Estimated by a model fitted to DFT

At the ML-estimated HSE06 level, a defect pair of fluorine at an interstitial site and nitrogen substituting for oxygen in A-La2O3 (remark: shallow levels aren't counted) shows a (-1/-2) defect level below the bottom of the conduction band of 2.79 eV.
According to surrogate HSE06, interstitial Cr next to interstitial K in wurtzite GaN (P63mc) (remark: shallow levels aren't counted) has a (+2/+1) defect level below the bottom of the conduction band of 0.94 eV.